Estimates, from a fitted model

Columns: ML-estimated Debye temperature [K]; ML-estimated total thermal conductivity [W/mK]
Mn₂.₅Fe₀.₅Si₀.₄₁P₀.₅₉, 460 4.89
FeErGe₃, 300 8.0
Nb₃Pd₀.₀₈Si₀.₉₂, 340 11.7
Co13Sr, 390 29.2
Ca₂IrO₆Y, 460 3.20
Pd2Ta9S6, 250 3.86
Y0.96Bi0.04PO4, 540 7.2
Pd₂HoB₂C, 340 14.6
ZrN₂, 710 27.1
Gd3Ce2C6, 290 4.38
Zr2GaRh2Sb, 290 4.69
La3NdCo8As8, 330 9.7
Au₂SnCu, 170 45.4
Cs3RbLaCl7, 150 0.54
Nb₂Si, 480 27.5
SmGa₁.₄NiC₀.₆, 330 15.3